These calculated values have been blurred a little, so none is exact

When Mg on Ga's site next to interstitial F in wurtzite GaN in P63mc is calculated with approximate hybrid DFT (HSE06) (remark: Mg_Ga–F_i can rearrange into a lower defect; F_i can rearrange into a lower defect), the binding energy ((Mg_Ga–F_i)^- from Mg_Ga^- + F_i^0, > 0 is attractive) is 0.57 eV.

When C on N's site next to a vacancy of N in BN in F-43m is calculated with approximate hybrid DFT (HSE06) (remark: C_N–v_N can rearrange into a lower defect), the (−/2−) charge transition level above the VBM is 5.88 eV.

When the La–La complex (La_Al–La_Al) in sapphire (Al2O3) is calculated with approximate hybrid DFT (HSE06), the binding energy (neutral pair from neutral constituents, > 0 is attractive) is 0.06 eV.

We ran approximate hybrid DFT (HSE06) on C on O's site next to Y on Hf's site in HfO2 in Pca21 and found that its binding energy ((C_O–Y_Hf)^+ from C_O^2+ + Y_Hf^-, > 0 is attractive) is 0.67 eV.

When W migration by the interstitial mechanism in SnO2 in P42/mnm (rutile, charge +3, unpaired electrons: 1) is calculated with approximate DFT (r2SCAN) (remark: r2SCAN's barrier changed by +0.36 eV from the smaller supercell to the larger, so it may not be converged in the cell's size; In r2SCAN, at the lowest form, a mostly filled level lies 0.40 eV above the host's conduction edge, so with that method's gap the defect may not hold this charge there), the energy barrier for migration within the (0 0 1) plane is 1.61 eV.

When diffusion of the Pt_Au-v_Au complex in Au in #225 (fcc) is calculated with approximate DFT (r2SCAN), the E_mig for 3D diffusion is 0.79 eV.

When the Sr–Y complex (Sr_La–Y_La) in hexagonal La2O3 is calculated with approximate hybrid DFT (HSE06), the binding energy (neutral pair from neutral constituents, > 0 is attractive) is -0.02 eV.

We ran approximate hybrid DFT (HSE06) on the Ge–Ni complex (Ge_Si–Ni_i) in diamond cubic Si in #227 (remark: Ge_Si–Ni_i(+1) is lower with its parts further apart) and found that its binding energy (Fermi energy at the valence band edge, > 0 is attractive) is 0.2 eV.

We ran approximate hybrid DFT (HSE06) on the S–S complex (S_O–S_O) in α-quartz SiO2 and found that its binding energy ((S_O–S_O)^2+ from S_O^+ + S_O^+, > 0 is attractive) is 0.73 eV.

We ran approximate hybrid DFT (HSE06) on the F–vacancy complex (F_O–v_Hf) in zircon-type HfSiO4 (remark: the host may rearrange around F_O–v_Hf(+2); a lower state of F_O–v_Hf(+2) may be missing; the host may rearrange around F_O–v_Hf(+1)) and found that its (2+/+) charge transition level above the VBM is 0.67 eV.

When diffusion of interstitial Cu in GeO2 in #136 (rutile, doubly positive, unpaired electrons: 1) is calculated with approximate DFT (r2SCAN), the migration barrier along [0 0 1] is 0.66 eV.

We ran approximate hybrid DFT (HSE06) on the C–Mo complex (C_O–Mo_In) in bixbyite In2O3 (remark: a level of C_O–Mo_In may be missing; at or just beyond a band edge in HSE06) and found that its (+/0) charge transition level above the VBM is 2.99 eV.

When the Ga–vacancy complex (Ga_As–v_As) in ZB GaAs is calculated with approximate hybrid DFT (HSE06) (remark: Ga_As–v_As can rearrange into a lower defect), the (+/0) charge transition level below the CBM is 0.93 eV.

When the Ag–Cl complex (Ag_Zn–Cl_O) in wurtzite ZnO in #186 is calculated with approximate hybrid DFT (HSE06), the (+/0) charge transition level below the CBM is 1.41 eV.

When vanadium migration by the vacancy mechanism in Rh in Fm-3m (fcc, on Rh's site, paired with a vacancy of Rh) is calculated with approximate DFT (r2SCAN), the E_mig for 3D diffusion is 1.53 eV.

When the C–Hf complex (C_O–Hf_Zr) in baddeleyite (ZrO2) is calculated with approximate hybrid DFT (HSE06), the binding energy ((C_O–Hf_Zr)^2- from C_O^2- + Hf_Zr^0, > 0 is attractive) is -0.41 eV.

When the Li–Li complex (Li_Zn–Li_Zn) in InGaZnO4 in #10 (chemically ordered alloy) is calculated with approximate hybrid DFT (HSE06), the binding energy ((Li_Zn–Li_Zn)^2- from Li_Zn^- + Li_Zn^-, > 0 is attractive) is 0.05 eV.

We ran approximate hybrid DFT (HSE06) on the Al–B complex (Al_C–B_C) in cubic diamond (C) and found that its binding energy (Fermi energy at the conduction band edge, > 0 is attractive) is -2.89 eV.

When diffusion of the F_O-v_O complex in ZrSiO4 in #141 (zircon-type, triply positive) is calculated with approximate hybrid DFT (HSE06) (remark: The r2SCAN search in 324 sites also met a path whose top is at only about 2.3 eV), the E_mig for 3D diffusion is 3.14 eV.

When the Mg–Sr complex (Mg_Hf–Sr_Hf) in ordered Hf0.5Zr0.5O2 in #7 (chemically ordered alloy) is calculated with approximate hybrid DFT (HSE06), the binding energy ((Mg_Hf–Sr_Hf)^4- from Mg_Hf^2- + Sr_Hf^2-, > 0 is attractive) is -0.67 eV.

We ran approximate hybrid DFT (HSE06) on the P–vacancy complex (P_Si–v_Si) in β-Si3N4 (remark: the host may rearrange around P_Si–v_Si(0); the host may rearrange around P_Si–v_Si(-1); P_Si–v_Si can rearrange into a lower defect) and found that its (0/−) charge transition level above the VBM is 1.21 eV.

When diffusion of interstitial vanadium in ZnS in #216 (zinc-blende, doubly positive, unpaired electrons: 3) is calculated with approximate DFT (r2SCAN) (remark: By the program's test, r2SCAN's top is a crossing of two electronic states, and not a smooth saddle), the E_mig for 3D diffusion is 1.44 eV.

When the S–Ti complex (S_O–Ti_Ga) in beta-Ga2O3 in #12 is calculated with approximate hybrid DFT (HSE06) (remark: S_O–Ti_Ga(+5) may not be converged), the (5+/3+) charge transition level below the CBM is 3.31 eV.

When C on N's site next to Sc on Al's site in wurtzite AlN in P63mc is calculated with approximate hybrid DFT (HSE06), the (0/−) charge transition level above the VBM is 2.54 eV.